Rough figures, taken from calculations and perturbed at random

We ran approximate HSE06 on a nearest-neighbor pair of an O vacancy and a Hf_Al substitution in rhombohedral LaAlO3 and found that its transition level below conduction band (+1/0) is -0.21 eV.

We ran approximate HSE06 on B on Si's site next to Sn on Si's site in alpha-quartz SiO2 (P3221) (remark: the host may rearrange around B_Si–Sn_Si(+1)) and found that its transition level below conduction band (+1/0) is 7.59 eV.

We ran approximate HSE06 on the nearest-neighbour configuration of Ge on the Si sublattice and Mg at a site normally held by Si in 4H-SiC and found that its -1/-2 transition level relative to the CBM (downward) is 1.89 eV.

When the Pt_Si-F_i complex in diamond cubic Si (Fd-3m) is calculated with approximate HSE06 (remark: at or just beyond a band edge in HSE06), the ε(-1/-2) measured down from the conduction band edge is 0.03 eV.

When a single H interstitial directly beside the Zn-on-Ga substitution in zinc-blende GaP (F-43m) is calculated with approximate HSE06, the E_C − ε(0/-2) is 0.44 eV.

When nitrogen in place of one oxygen atom paired with a H_i interstitial in hexagonal La2O3 (P-3m1) is calculated with approximate HSE06 (remark: N_O–H_i(+5) may not be converged; the host may rearrange around N_O–H_i(+2)), the ε(+5/+2) measured down from the conduction band edge is 3.59 eV.